ML-DFT (r2SCAN) gives LaCuS2 [P2/m] an effective mass (holes) of 1.25 m0.